Approximate values from a learned model for possibly hypothetical materials.

We ran ML-r²SCAN+rVV10 on YScSiCl2 [P-1] and found that its effective mass of holes is 1.20 m_0.
We ran ML-r²SCAN+rVV10 on Sr6Bi3P [P2_1/c] and found that its effective mass of holes is 1.72 m_0.
We ran ML-r²SCAN on ZrCuW2O8 [P-1] and found that its effective mass of holes is 5.0 m_0.
When RuH2Cl6 [C2/c] is calculated with ML-r²SCAN+rVV10, the effective mass of holes is 6.2 m_0.
When La3Mn11Co3Sb4As3O36 [P-3m1] is calculated with ML-r²SCAN+U, the effective mass of holes is 9.8 m_0.
When SrMgSbCl [P63mc] is calculated with ML-r²SCAN+rVV10, the effective mass of holes is 0.81 m_0.
When NaYSe4 [P4/nbm] is calculated with ML-r²SCAN+rVV10, the effective mass of holes is 0.46 m_0.
We ran ML-r²SCAN+rVV10 on C6H11I3N2 [P-1] and found that its effective mass of holes is 2.46 m_0.
When ReSn3S3O12F12 [Pmmn] is calculated with ML-r²SCAN+rVV10, the effective mass of holes is 21.8 m_0.
When Cs3SrCu2(OCN)7 [I-42m] is calculated with ML-r²SCAN, the effective mass of holes is 12.3 m_0.
When Al3InSe4 [C222] is calculated with ML-r²SCAN+rVV10, the effective mass of holes is 0.73 m_0.
When GaIrBr6 [P-31c] is calculated with ML-r²SCAN+U+rVV10, the effective mass of holes is 3.3 m_0.
We ran ML-r²SCAN on CaPbMg14Te16 [P-4m2] and found that its effective mass of holes is 0.90 m_0.
When KSrFeH6 [F-43m] is calculated with ML-r²SCAN, the effective mass of holes is 38 m_0.
When Ag2HfSiO5 [Fmmm] is calculated with ML-r²SCAN+U, the effective mass of holes is 2.68 m_0.
We ran ML-r²SCAN on La2BaS12O12 [P-1] and found that its effective mass of holes is 12.2 m_0.
We ran ML-r²SCAN+U on MgFe2S2O8Cl2 [P2_1/c] and found that its effective mass of holes is 29.9 m_0.
When Sr2H2Se [I4/mmm] is calculated with ML-r²SCAN, the effective mass of holes is 0.63 m_0.
We ran ML-r²SCAN+U on MoTe2O7 [P-1] and found that its effective mass of holes is 2.91 m_0.
When NiPO4 [Pna21] is calculated with ML-r²SCAN+U, the effective mass of holes is 14.4 m_0.
We ran ML-r²SCAN+rVV10 on KTe2Cl [P2_1/c] and found that its effective mass of holes is 1.07 m_0.
When CsKNa2Ga4H16 [P2_1/m] is calculated with ML-r²SCAN, the effective mass of holes is 3.3 m_0.
When CaLaYZnI2O12 [P2] is calculated with ML-r²SCAN, the effective mass of holes is 6.0 m_0.
We ran ML-r²SCAN+rVV10 on RbErHgTe3 [Cmcm] and found that its effective mass of holes is 0.42 m_0.
When HgZn3Te4 [P-43m] is calculated with ML-HSE06 with spin-orbit coupling where it matters, averaged at 300 K, over all directions, the avg. m_h* at the HSE06 level is 0.45 m_0.
We ran ML-r²SCAN+U on PbInCrCl6 [P312] and found that its effective mass of holes is 1.42 m_0.
When W6O11F [Pm] is calculated with ML-r²SCAN+U, the effective mass of holes is 2.28 m_0.
We ran ML-r²SCAN on Ba3PO2N2H [P2_1/c] and found that its effective mass of holes is 3.10 m_0.
We ran ML-r²SCAN on Ac2Tl4Zn3F16 [R-3m] and found that its effective mass of holes is 4.3 m_0.
When Nd2Be2GeO7 [P-42_1m] is calculated with ML-r²SCAN, the effective mass of holes is 5.3 m_0.
We ran ML-r²SCAN+U on La7GdFe3B4O28 [P6_3/mmc] and found that its effective mass of holes is 5.7 m_0.
We ran ML-r²SCAN+rVV10 on Li2Nd3CuP3Br3 [R-3m] and found that its effective mass of holes is 1.17 m_0.